formula; symmetry; functional; hole mass [m_e]
trigonal KPUO₆; P-31c; ML-r²SCAN; 4.9